Calculated results with some random noise added

Calculations on Mg on Ga's site next to a vacancy of Ga in wurtzite GaN (P63mc) with approximate HSE06 (remark: Mg_Ga–v_Ga can rearrange into a lower defect) yield a pairing energy (Mg_{Ga}^{1-} + Va_{Ga}^{0} → (Mg_{Ga}–Va_{Ga})^{1-}, isolated defects minus complex) of -0.12 eV.